{"compound": "LaRuGa2", "space_group": "Amm2", "method": "ML-r2SCAN", "plasma frequency [eV]": 3.39}